Surrogate-model predictions

{"compound": "hexagonal MoC (101̄0)/monoclinic ZrO₂ (111)", "method": "ML-estimated r2SCAN+rVV10", "remark": "this method failed a lab check: work of separation", "work of interfacial separation [J/m²]": 1.07}
{"compound": "CsCl-type PrHg (110)/orthorhombic YFeO₃ (001)", "method": "ML-estimated r2SCAN+rVV10", "remark": "this method failed a lab check: work of separation", "work of interfacial separation [J/m²]": 2.28}
{"compound": "L12 VRh₃ (100)/pyrochlore Ca₂Ta₂O₇ (100)", "method": "ML-estimated r2SCAN+rVV10", "remark": "this method failed a lab check: work of separation", "work of interfacial separation [J/m²]": 1.51}
{"compound": "antifluorite Rh₂P (111)/trigonal Ni₂In₃ (101̄0)", "method": "ML-estimated r2SCAN+rVV10", "work of interfacial separation [J/m²]": 2.56}
{"compound": "orthorhombic TiSi (210)/cubic C (100)", "method": "ML-estimated r2SCAN+rVV10", "remark": "this method failed a lab check: work of separation", "work of interfacial separation [J/m²]": 2.98}
{"compound": "P42/nmc Zn3P2(001) on P4/nmm PbClF(001)", "method": "ML-estimated r2SCAN+rVV10", "work of interfacial separation [J/m²]": 0.47}
{"compound": "orthorhombic IrGe (001)/rhombohedral Ni₃S₂ (101̄1)", "method": "ML-estimated r2SCAN+rVV10", "work of interfacial separation [J/m²]": 1.64}
{"compound": "cubic La (111)/c-BN (110)", "method": "ML-estimated r2SCAN+rVV10", "remark": "this method failed a lab check: work of separation", "work of interfacial separation [J/m²]": 1.7}